Estimates, from a fitted model

For each compound: ML-estimated electron affinity [eV]; ML-estimated band gap E_g [electronvolts]
CH$_6$NSiBr$_3$, 2.39, 4.30
CsCu, 1.72, 2.35
SrCoTeSe, 3.72, 0.73
Cs2KIr(CN)6, 1.30, 6.37
CdNi(OTiN)$_4$, 3.44, 1.56
Zn$_2$CdP$_2$, 3.67, 1.07
Zn$_2$HN, 3.40, 2.48
Mg$_2$LiInSe$_4$, 3.74, 3.11
BaCu1.6Ag0.4SnS4, 3.59, 1.96
CaTe$_{0.98}$S$_{0.02}$ [Fm$\bar{3}$m, No. 225], 2.93, 3.82
GaAs0.48P0.52, 3.89, 2.00
Pb$_{0.95}$Sr$_{0.05}$Se, 4.15, 0.30
EuBr$_3$ (europium tribromide), 5.03, 2.45
Si$_{0.2}$B$_{0.8}$, 3.78, 1.90
CdH$_4$C$_2$Br$_2$O$_4$, 3.14, 4.18
Sr0.1Ba0.9Cu2GeSe4, 3.67, 1.93
GeTe2O7, 4.23, 3.97
NbH6O2SeF5, 4.00, 3.17
CS, 2.84, 4.59
Zn$_{1.4}$Sn$_{0.6}$N$_2$ [P6$_3$mc, No. 186], 4.26, 1.47
Ir$_{0.0486}$In$_{0.7614}$Te$_2$, 4.40, 0.89
Zn$_{1.63}$Sn$_{0.37}$N$_2$, 3.95, 1.54
OH6NSnCl3, 2.80, 3.80
CdNi$_4$C$_6$S$_6$Br$_4$N$_6$ [Fmm2, No. 42], 4.13, 2.46